Crystal & Symmetry & Method & Vibrational free energy F$_{vib}$ at T = 200 K [meV per atom] \\
\hline
CsS2Se3 & R-3m & ML-r2SCAN+rVV10 & -6.9 \\
ZnGdGaS$_4$ & I$\bar{4}$, No. 82 & ML-DFT (r2SCAN) & 15.4 \\
ZnMg9O10 & Ibam & ML-r2SCAN+U & 66.3 \\
CoOF & P-1 & ML-r2SCAN+rVV10 & 52.1 \\
NpS2At2 & C2/m & ML-r2SCAN+rVV10 & -14.1 \\
SrLi$_2$YBrO$_3$ & P2$_1$/c, No. 14 & ML-DFT (r2SCAN) & 40.5 \\
Ta$_6$O & C2/c, No. 15 & ML-DFT (r2SCAN) & 12.3 \\
Sc$_2$GeO$_4$ & Pnma, No. 62 & ML-r2SCAN+U & 53.6 \\
K$_2$Lu$_3$Tl$_2$B$_{10}$O$_{21}$ & P2$_1$/m, No. 11 & ML-DFT (r2SCAN) & 88.3 \\
Be$_3$BiO$_3$Cl$_3$ & Pnma, No. 62 & ML-DFT (r2SCAN) & 61.3 \\
Tl2F3 & C2/c & ML-DFT (r2SCAN) & -11.2 \\
Ba$_3$Mn$_2$O$_6$ & R$\bar{3}$c, No. 167 & ML-r2SCAN+U & 35.3 \\
CuMgGaTe$_3$ & C2, No. 5 & ML-r2SCAN+rVV10 & -5.9 \\
TiGa$_2$Fe$_9$Ge$_3$ & P4/nmm, No. 129 & ML-DFT (r2SCAN) & 17.9 \\
Li$_2$Ge(OH)$_6$ & P2$_1$/c, No. 14 & ML-DFT (r2SCAN) & 166.5 \\
CdZn$_2$Se$_3$ & Cc, No. 9 & ML-r2SCAN+rVV10 & -3.0 \\